Surrogate-model predictions

Within estimated r2SCAN+rVV10, Nb$_3$B$_2$(111) on WC(10$\bar{1}$0) is found to have a work of separation of 4.88 J/m².